# Estimates from a network trained on simulations

formula & symmetry & system & method & remark & result \\
\hline
junction between In₀.₁₈₇₅Ga₀.₈₁₂₅As and AlAs₀.₈₇₅Sb₀.₁₂₅ on GaAs(001) & - & - & ML-HSE06 + SOC & this method failed a lab check & conduction band lineup (AlAs₀.₈₇₅Sb₀.₁₂₅ measured from In₀.₁₈₇₅Ga₀.₈₁₂₅As) 0.24 eV \\
Pa-3 RuSe2(100) on P63/m Si3N4(10-10), fit 2 & - & - & ML-r²SCAN+rVV10 with HSE06 band edges & - & valence band lineup (RuSe₂ measured from Si₃N₄) 0.42 eV \\
ScNb₃O₆ & No. 182 & temperature: 300 & ML-r2SCAN & - & mean κ_lat at 300 K with no phonon–isotope scattering (r2SCAN phonon BTE) 29.2 W m⁻¹ K⁻¹ \\
C15H11NS & Cmc21 & (130) surface & ML-r2SCAN & - & ionization potential (IP) 5.08 eV \\
Cs₂PaTl₆Pb₇Se₁₃ & No. 10 & - & ML-HSE06 & - & estimated VBM–CBM gap 1.02 eV \\
Lu₂WO₆(100) on MgSe(100) & - & - & ML-r²SCAN+rVV10 with HSE06 band edges & - & valence band lineup (Lu₂WO₆ measured from MgSe) -3.09 eV \\
Rb2NaFeF6 & Fm-3m & at 300 K & ML-r2SCAN & - & k_L (no isotope scattering) 1.88 W m⁻¹ K⁻¹ \\
AgAuSb2Se4 & Pm & - & ML-r2SCAN & - & estimated VBM–CBM gap 0.38 eV \\
amorphous Al50Ba29Zr21 oxide & - & - & ML-r2SCAN & a learned potential made the glass & static dielectric constant ε_0 12.5 \\
SrAg2GeS4 & Pmn21 & - & ML-r²SCAN+rVV10 & - & heat of formation -0.84 eV per atom \\
Na₂Ga₉Ni₆GeB & No. 225 & - & ML-r2SCAN & - & shear modulus 45.1 GPa \\
Ca₂InGaO₅ & No. 36 & - & ML-r2SCAN & - & shear modulus 58 GPa \\
LaGa₂/InP(001) & - & - & ML-r²SCAN with HSE06 band edges & this method failed a lab check & electron barrier height 0.08 eV \\
Sr₂Sn₃Ge₂MoO₁₄(100) slab & No. 2 & - & ML-r2SCAN & - & surface energy σ 0.87 J m-2 \\
Gd2WO6 & P2/c & - & ML-r2SCAN & - & hole effective mass 6.1 mₑ \\
iridium in molybdenum at 600 K & - & - & ML-r2SCAN & - & ΔG_seg at grain boundaries -1.28 eV \\
RbMnI3·2H2O & P-1 & (021) surface, from the bulk band edges & ML-HSE06 & - & ionization potential (IP) 6.05 eV \\
BaMgHgTeSe₂ & No. 2 & - & ML-r²SCAN+rVV10 & - & shear modulus 13.1 GPa \\
AgBiHfSiO₆ & No. 146 & - & ML-r2SCAN & - & shear modulus 62 GPa \\
Sc₄Se₅ & No. 2 & - & ML-r²SCAN+rVV10 & - & heat of formation -1.97 eV per atom \\
Sm₂IrB₃(0001) slab & No. 191 & - & ML-RPBE & - & DFT (RPBE) adsorption energy for C* 2.10 eV \\
Yb₆Os₂RhPd & No. 146 & - & ML-r2SCAN & - & estimated VBM–CBM gap 0.00 eV \\
Pd₅ZnSb & No. 123 & - & ML-r2SCAN & - & estimated VBM–CBM gap 0.00 eV \\
PuYCuSe₃ & No. 63 & missing Cu atom & ML-r²SCAN+rVV10 with HSE06 band edges & further charges may be stable & (0/-1) thermodynamic transition level above the valence band edge 0.06 eV \\
CsAlUO₂(PO₄)₂ & No. 2 & - & ML-r2SCAN & - & ε_s 6.17 \\
CoInIO6 & P-31c & - & ML-r²SCAN+U & - & hole effective mass 9.8 mₑ \\
junction between GaAs₀.₄₃₇₅Sb₀.₅₆₂₅ and In₀.₀₆₂₅Ga₀.₉₃₇₅As₀.₂₅Sb₀.₇₅ on In₀.₈₇₅Al₀.₁₂₅As(001) & - & - & ML-HSE06 + SOC & this method failed a lab check & valence band lineup (GaAs₀.₄₃₇₅Sb₀.₅₆₂₅ measured from In₀.₀₆₂₅Ga₀.₉₃₇₅As₀.₂₅Sb₀.₇₅) -0.05 eV \\
lanthanum in rhodium at 550 K & - & - & ML-r2SCAN & - & ΔG_seg at grain boundaries -1.81 eV \\
Co₂Si₃ & No. 139 & Si and Co on each other's sites, charge: 0 & ML-r2SCAN & - & formation energy of a pair of neighbouring anti-site defects 2.44 eV \\
Y₆CuAuSe₄ & No. 164 & - & ML-r²SCAN+rVV10 & - & bulk elastic modulus 80 GPa \\
Sr₃Ir & No. 62 & Ir and Sr on each other's sites, charge: 0 & ML-r2SCAN & - & formation energy of a pair of neighbouring anti-site defects 4.06 eV \\
junction between In₀.₄₃₇₅Ga₀.₅₆₂₅As and CdS₀.₈₁₂₅Se₀.₁₈₇₅ on Zn₀.₅₇₅Cd₀.₄₂₅Se(001) & - & - & ML-HSE06 + SOC & this method failed a lab check & valence band lineup (In₀.₄₃₇₅Ga₀.₅₆₂₅As measured from CdS₀.₈₁₂₅Se₀.₁₈₇₅) 1.21 eV \\